{"formula": "Mn6Pd5Zn7", "sg": "P-62m", "xc": "ML-DFT (r2SCAN)", "magnetic polarization J [T]": 0.042}